Estimated by a model fitted to DFT

* cubic VN (100) on tetragonal KN3 (001): surrogate r²SCAN+rVV10 (remark: this method failed a lab check: work of separation) work of separation 0.7 J/m²
* B2 HoRh (100) on hexagonal LaGa2 (10-12): surrogate r²SCAN+rVV10 work of separation 3.4 J/m²
* cubic MgAu (111) on cubic Pd13Te3 (111): surrogate r²SCAN+rVV10 work of separation 3.3 J/m²
* hexagonal Hf5Al3N (0001) on bcc W (111): surrogate r²SCAN+rVV10 work of separation 5.4 J/m²
* fcc Cu (110) on h-YInO3 (10-10): surrogate r²SCAN+rVV10 (remark: this method failed a lab check: work of separation) work of separation 1.5 J/m²
* Re (0001) in contact with baddeleyite-type HfO2 (111): surrogate r²SCAN+rVV10 (remark: this method failed a lab check: a work of adhesion's change between two substrates) work of separation 1.5 J/m²
* tetragonal Hf2Ge (211) on cubic Ir (100): surrogate r²SCAN+rVV10 work of separation 5.7 J/m²
* Fm-3m HfC(100) on Pm-3m NbRh3(110): surrogate r²SCAN+rVV10 work of separation 3.2 J/m²